Surrogate-model predictions

- tetragonal ZrH2(101)/tetragonal Nb4N5(100) junction: surrogate r2SCAN+rVV10 work of separation (WoS) 2.21 J/m²
- WC-type ZrTe(11-20)/hexagonal Ti(0001) junction: surrogate r2SCAN+rVV10 work of separation (WoS) 2.72 J/m²
- Pnma PtGe(001) on R32 Ni3Se2(10-11): surrogate r2SCAN+rVV10 work of separation (WoS) 1.27 J/m²
- Tl(0001)/VSi-terminated V3Si(001): surrogate r2SCAN+rVV10 (remark: this method has passed no lab check, and failed one on pairs that react) interfacial cleavage energy 1.89 J/m²
- cubic LaMg2(100)/tetragonal Mo2N(001) junction: surrogate r2SCAN+rVV10 work of separation (WoS) 2.68 J/m²
- antifluorite Na2O(110)/orthorhombic AgCuS(010) junction: surrogate r2SCAN+rVV10 work of separation (WoS) 0.62 J/m²
- orthorhombic FeP2(010)/trigonal SiO2(10-10) junction: surrogate r2SCAN+rVV10 work of separation (WoS) 2.23 J/m²
- defect chalcopyrite ZnAl2Se4(100)/cubic SrO(100) junction: surrogate r2SCAN+rVV10 work of separation (WoS) 0.26 J/m²
- cubic NiMnSb(111)/hexagonal Ho(0001) junction: surrogate r2SCAN+rVV10 work of separation (WoS) 2.85 J/m²
- orthorhombic FeSe2(101)/cubic HgF2(110) junction: surrogate r2SCAN+rVV10 work of separation (WoS) 1.14 J/m²
- trigonal TiSe2(0001)/tetragonal AcOBr(001) junction: surrogate r2SCAN+rVV10 (remark: this method failed a lab check: work of separation) work of separation (WoS) 0.27 J/m²
- hexagonal Ta5N6(0001)/orthorhombic Ni3B(010) junction: surrogate r2SCAN+rVV10 work of separation (WoS) 4.49 J/m²
- rock-salt NbN(100)/tetragonal Mo2B(101) junction: surrogate r2SCAN+rVV10 work of separation (WoS) 3.77 J/m²
- orthorhombic ZrSi(001)/body-centered cubic Mo(110) junction: surrogate r2SCAN+rVV10 work of separation (WoS) 4.07 J/m²
- Ga(010)/MoB(112): surrogate r2SCAN+rVV10 (remark: this method has passed no lab check, and failed one on pairs that react) interfacial cleavage energy 2.63 J/m²
- hcp Er(0001)/face-centered cubic Al(111) junction: surrogate r2SCAN+rVV10 work of separation (WoS) 2.61 J/m²
- cubic Ni3Ge(111)/orthorhombic IrGe(001) junction: surrogate r2SCAN+rVV10 work of separation (WoS) 3.01 J/m²
- hexagonal MgB2(10-10)/rhombohedral CaPtF6(01-12) junction: surrogate r2SCAN+rVV10 (remark: this method failed a lab check: work of separation) work of separation (WoS) 4.2 J/m²
- P63mc MoN(10-10) on Pnma CoB(210): surrogate r2SCAN+rVV10 work of separation (WoS) 3.42 J/m²
- trigonal MgCl2(0001)/hexagonal GaN(0001)B junction: surrogate r2SCAN+rVV10 work of separation (WoS) 0.26 J/m²
- cubic ZrB12(100)/tetragonal NiSi3P4(100) junction: surrogate r2SCAN+rVV10 (remark: this method failed a lab check: work of separation) work of separation (WoS) 2.42 J/m²
- cubic Mo3Si(100)/cubic Ir(110) junction: surrogate r2SCAN+rVV10 work of separation (WoS) 5.89 J/m²
- rhombohedral CuGaO2(01-12)/cubic SrS(100) junction: surrogate r2SCAN+rVV10 work of separation (WoS) 0.67 J/m²
- B1 NdTe(100)/orthorhombic AlTaO4(001) junction: surrogate r2SCAN+rVV10 (remark: this method failed a lab check: work of separation) work of separation (WoS) 1.08 J/m²